Properties predicted by machine learning for known or invented materials (not first-principles results).

## Bi(SeO3)I in Pnma
ML-HSE06 results
predicted bandgap: 3.81 eV

## ordered Cd0.5Zn0.5Se in I-42d, Li_Cd defect, in the growth environment that most promotes this defect
ML-r2SCAN with HSE06 band edges results
remark: further charges may be stable
ΔHf (EF = E_VBM + Eg/2): 0.14 eV

## ScGa6S9 in P21
ML-r2SCAN results
modulus of rigidity: 17.2 GPa

## SiN0.8O0.8/Si interface
ML-r2SCAN with hybrid band edges results
remark: a learned potential made the glass; this method failed a lab check
conduction band offset of Si1O0.8N0.8 with respect to Si: 2.35 eV

## Cs3FeSe3 in Cmce, temperature: 300 K
ML-r2SCAN+rVV10 results
lattice thermal conductivity κl in the absence of isotopic disorder: 0.39 W m⁻¹ K⁻¹

## Th2Fe2O7 in C2
ML-r2SCAN+U results
predicted bandgap: 2.55 eV

## monolayer HfSe2 in contact with Tl(0001)
ML-r2SCAN+rVV10 with HSE06 band edges results
remark: this method failed a lab check
n-type barrier height: 0.18 eV

## amorphous Ta–Sn–O–N (19.6 at.% Ta, 12 at.% Sn, 59.5 at.% O and 8.9 at.% N)
ML-r2SCAN results
remark: a learned potential made the glass
DC dielectric constant: 19.7

## hexagonal MoSe2(0001) with a tetragonal NbTe4(110) overlayer
ML-r2SCAN+rVV10 results
remark: this method failed a lab check
interfacial work of separation: 0.29 J/m^2

## Fe in P63/mmc, dilute Rh solute
ML-r2SCAN results
solution energy E_sol (elemental solute reference): -0.22 eV

## IrP2O5 in C2/m
ML-HSE06 results
high-frequency relative permittivity: 3.48

## Sr4CaY3O8 in R-3m
ML-r2SCAN+rVV10 results
E_f: -3.12 eV atom⁻¹

## C5HN7 in P21/c, N_i defect
ML-r2SCAN with HSE06 band edges results
remark: further charges may be stable
transition level ε(+/0) measured from the VBM: 1.42 eV

## ZrSn15O32 in P63/m
ML-r2SCAN results
predicted bandgap: 2.11 eV

## Ba2PdUO6 in C2/m, (110) surface, from the bulk band edges
ML-r2SCAN results
ionization energy: 3.44 eV

## LaSc2Ga2 in I4/mmm
ML-r2SCAN results
E_f: -0.60 eV atom⁻¹